Q: What does ML-r2SCAN+rVV10 give for MgNa<sub>2</sub>SiS<sub>4</sub> (space group C2/c) (remark: without LO-TO splitting)?
A: The top zone-centre optical mode is 564 cm⁻¹.

Q: What does ML-HSE06 with spin–orbit coupling give for the InAs<sub>0.5</sub>P<sub>0.5</sub>/AlSb interface grown on GaSb(110) (remark: this method failed a lab check)?
A: The barrier height for electrons going from InAs<sub>0.5</sub>P<sub>0.5</sub> to AlSb is 1.3 eV.